Values estimated by a neural network for possibly hypothetical materials (not simulated directly).

[ML-HSE06 + spin-orbit coupling] Hg0.4375Zn0.5625Te/Hg0.125Mg0.875Se0.375Te0.625 on MgSe0.375Te0.625(001) (remark: this method failed a lab check): valence band offset Ev(Hg0.4375Zn0.5625Te) − Ev(Hg0.125Mg0.875Se0.375Te0.625) = 0.9 eV
[ML-HSE06 + spin-orbit coupling] InGaP (In fraction 0.1875)/In0.3125Ga0.6875As0.9375P0.0625 heterostructure, strained to Ge (110) (remark: this method failed a lab check): conduction band offset Ec(In0.3125Ga0.6875As0.9375P0.0625) − Ec(In0.1875Ga0.8125P) = -0.4 eV
[ML-r2SCAN meta-GGA] Ba2AgGe3 (R-3): ΔHf = -0.6 eV atom⁻¹
[ML-r2SCAN meta-GGA] hafnium oxide/InMg interface, with 7 interfacial O atoms per nm² (remark: a learned potential made the glass): unrelaxed Wad = 3.8 J/m^2